Approximate values from a learned model (not first-principles results):

[ML-r²SCAN] Ir2TiW3 (space group P4/mmm, tetragonal): Re ε_r at 633 nm wavelength = 5.2
[ML-r²SCAN] Ca6Ru5 (space group Pmm2): Re ε_r at 633 nm wavelength = 4.0
[ML-r²SCAN] Al2HfPt4Y (space group P-6m2, hexagonal): Re ε_r at 633 nm wavelength = -0.4
[ML-r²SCAN] SrAgIrRuPt5 (space group C2/m): Re ε_r at 633 nm wavelength = -10.8
[ML-r²SCAN] BiPd2Zr2 (space group P4/mbm, tetragonal): Re ε_r at 633 nm wavelength = 0.4
[ML-r²SCAN] SrB2C2 (space group P4/mbm): Re ε_r at 633 nm wavelength = 4.0
[ML-r²SCAN] Li2Al2Zn7Ag7Pb6 (space group P-6m2): Re ε_r at 633 nm wavelength = -17.5
[ML-r²SCAN] Ti7Al (space group Fm-3m): Re ε_r at 633 nm wavelength = -2.2
[ML-r²SCAN] N3Nb4O5 (space group Pmm2, orthorhombic): Re ε_r at 633 nm wavelength = 8.2
[ML-r²SCAN] GaRu4Ta3 (space group Pmmm, orthorhombic): Re ε_r at 633 nm wavelength = 16.5
[ML-r²SCAN] Au2Ca3IrMg3 (space group Pm, monoclinic): Re ε_r at 633 nm wavelength = -9.3
[ML-r²SCAN] Fe6In6La (space group Immm, orthorhombic): Re ε_r at 633 nm wavelength = -1.2
[ML-r²SCAN] Al6Ge4Ru6Sn5Zr (space group P6/mmm, hexagonal): Re ε_r at 633 nm wavelength = 12.0
[ML-r²SCAN] AuBe3Zn (space group C2/m, monoclinic): Re ε_r at 633 nm wavelength = -4.4
[ML-r²SCAN] Ba9Sc3Cu20 (space group Cmce): Re ε_r at 633 nm wavelength = -5.5
[ML-r²SCAN] In3LaPd4Sr2 (space group P-4m2, tetragonal): Re ε_r at 633 nm wavelength = -7.0